Properties predicted by machine learning (not first-principles results).

ML-r²SCAN+rVV10 with HSE06 band edges predicts that a magnesium diboride (0001)/Sr4P2O(110) stack (remark: this method failed a lab check) has a hole barrier of 0.43 eV. ML-r²SCAN+U predicts that ZrSO4 [Cmcm] (at 300 K) has an isochoric heat capacity of 2.09 MJ/(m³ K). ML-r2SCAN meta-GGA predicts that NiPt6Ga5 [Cmmm] has a resistivity times mean free path along best axis of 11.5 ×10⁻¹⁶ Ω m². ML-r2SCAN meta-GGA gives Pt2Al3 [C2/m] a unscreened plasma energy of free electrons of 5.51 eV. ML-r2SCAN meta-GGA predicts that InGa2 [Cccm] has a net magnetic moment of 0.000 μB per atom. ML-r2SCAN meta-GGA gives ScSiPd6 [P4/mmm] a states at the Fermi level of 0.314 per eV per atom. ML-r²SCAN+rVV10 shifted to the HSE06 gap gives C7H8O2Se2 [C2] a birefringence at long wavelengths of 0.33. ML-DD-RSH-CAM gives Te_As in CdAl4As4Se [R3m] (remark: further charges may be stable) a transition level below conduction band (0/-1) of 0.01 eV. ML-r²SCAN+rVV10 predicts that Y11Sn2Te6S6 [C2/m] has an elastic constant (C11) of 118 GPa. ML-r²SCAN shifted to the HSE06 gap predicts that HfPo3O8 [Ia-3] has a refractive index at long wavelengths of 2.32. ML-r2SCAN meta-GGA gives ScNb2Ga [Cmcm] a reflectance (650 nm) of 58.3 %. ML-r²SCAN+rVV10 gives P212121 BeO2H2(011) on Cmcm SnSe(010) an interface dipole of -0.56 eV. ML-r2SCAN meta-GGA predicts that Co–Ni–Sr–B metallic glass (65 at.% Co, 20 at.% Ni, 4 at.% Sr and 11 at.% B) (remark: a learned potential made the glass) has a mean bond length of 2.499 Å. ML-r2SCAN meta-GGA predicts that RaLaMg2 [Fm-3m] has an absorption of a small sphere in water (400 to 700 nm) of 25.7 μm²/μm³. ML-r2SCAN meta-GGA gives LiCu2Se2 [P-4m2] a largest spin moment within a sphere of 0.25 μB. ML-r2SCAN meta-GGA predicts that Hf4ScRu5 [P4/mmm] has a reflectance (dip in reflectance) of 44.6 %.